Predictions of a model fitted to DFT (not calculations).

With ML-r²SCAN, we obtain for tetragonal SmCoGa₅ [#123] a shear elastic modulus of 63 GPa.
With ML-r²SCAN, we obtain for triclinic Mg₃CdAg₈Ge₄Te₁₆ [#2] (remark: without LO-TO splitting) a highest Γ-point phonon frequency of 262 cm^-1.
With ML-r²SCAN, we obtain for a neutral vacancy on the Li sublattice in rhombohedral LiZnP₃O₉ [#148] (Li-rich growth conditions) a formation enthalpy of 6.30 eV.
With ML-r²SCAN, we obtain for scheelite-type NaSmW₂O₈ [#82] an E_form of -2.76 eV atom⁻¹.